Machine-learning estimates, not calculations

Al(001) on BaO(110) (rock salt structure); ML-predicted r2SCAN+rVV10 (remark: this method failed a lab check: a work of adhesion's change between two substrates); work of interfacial separation per unit area: 1.4 J m⁻²
Pm-3m Ni3Si(111) on R-3m Bi2Te2S(0001); ML-predicted r2SCAN+rVV10 (remark: this method failed a lab check: work of separation); interface separation energy: 1.1 J m⁻²
Sr (10-11) (P6_3/mmc) deposited on SrMg2As2 (0001) (P-3m1); ML-predicted r2SCAN+rVV10 (remark: this method failed a lab check: work of separation); interface separation energy: 0.8 J m⁻²
Ru5Si3 (110) (Pbam) deposited on TlBr (110) (Pm-3m); ML-predicted r2SCAN+rVV10 (remark: this method failed a lab check: work of separation); interface separation energy: 1.3 J m⁻²
Ni2In3 (01-11) (P-3m1) deposited on ScPtSb (110) (F-43m); ML-predicted r2SCAN+rVV10 (remark: this method failed a lab check: work of separation); interface separation energy: 1.8 J m⁻²
P4/mmm NbIr(101) on P63/mmc Co(10-10); ML-predicted r2SCAN+rVV10; interface separation energy: 4.5 J m⁻²
NdOBr (001) (P4/nmm) deposited on Ba2ZnN2 (001) (I4/mmm); ML-predicted r2SCAN+rVV10; interface separation energy: 0.5 J m⁻²
FePt (001) (P4/mmm) deposited on AgGaSe2 (110) (I-42d); ML-predicted r2SCAN+rVV10 (remark: this method failed a lab check: work of separation); interface separation energy: 2.3 J m⁻²
NbRu (110) (P4/mmm) deposited on Nb2B3 (111) (Cmcm); ML-predicted r2SCAN+rVV10; interface separation energy: 4.4 J m⁻²
ScAl3 (110) (Pm-3m) deposited on Hf3Ge2 (110) (P4/mbm); ML-predicted r2SCAN+rVV10; interface separation energy: 3.3 J m⁻²
Mo3Ga (110) (Pm-3n) deposited on W (110) (Im-3m); ML-predicted r2SCAN+rVV10; interface separation energy: 5.2 J m⁻²
I41md TaAs(103) on P63/mmc Ru(0001); ML-predicted r2SCAN+rVV10; interface separation energy: 3.7 J m⁻²
SiTe2 (10-10) (P-3m1) deposited on Co (0001) (P6_3/mmc); ML-predicted r2SCAN+rVV10; interface separation energy: 2.1 J m⁻²
R-3m Bi(01-12) on Fddd TiSi2(111); ML-predicted r2SCAN+rVV10; interface separation energy: 1 J m⁻²
Ni3Sn4 (001) (C2/m) deposited on AcH2 (110) (Fm-3m); ML-predicted r2SCAN+rVV10; interface separation energy: 1.6 J m⁻²
ScPtSb (110) (F-43m) deposited on Si (100) (Fd-3m); ML-predicted r2SCAN+rVV10; interface separation energy: 2.2 J m⁻²
Fm-3m NbN(100) on C2/m Sr2Ru3O10(10-1); ML-predicted r2SCAN+rVV10; interface separation energy: 3.4 J m⁻²
Pd16S7 (110) (I-43m) deposited on RuAl2 (111) (Fddd); ML-predicted r2SCAN+rVV10 (remark: this method failed a lab check: work of separation); interface separation energy: 3.5 J m⁻²
PtSi (100) (Pnma) deposited on Sr3P4 (110) (Fdd2); ML-predicted r2SCAN+rVV10 (remark: this method failed a lab check: work of separation); interface separation energy: 1.7 J m⁻²
MgB2 (0001) (P6/mmm) deposited on Li (110) (Im-3m); ML-predicted r2SCAN+rVV10; interface separation energy: 3.8 J m⁻²
Fm-3m CaSe(100) on F-43m BAs(100); ML-predicted r2SCAN+rVV10; interface separation energy: 0.3 J m⁻²
Ca3VN3 (010) (Cmcm) deposited on TeO3 (0001) (R-3c); ML-predicted r2SCAN+rVV10; interface separation energy: 3.8 J m⁻²
Ti2O (0001) (P-3m1) deposited on Cu2O (111) (Pn-3m); ML-predicted r2SCAN+rVV10 (remark: this method failed a lab check: work of separation); interface separation energy: 5.6 J m⁻²
PbZrO3 (100) (Pbam) deposited on AgLaOS (102) (P4/nmm); ML-predicted r2SCAN+rVV10; interface separation energy: 1.4 J m⁻²